# Machine-learning estimates (not calculations)

When antisite Li on the Mg sublattice (LiMg) in tetragonal MgLiP in P4/nmm (optimal growth conditions for forming the defect) is calculated with ML-r2SCAN with HSE06 band edges (remark: further charges may be stable), the defect formation energy at mid-gap is 0.06 eV.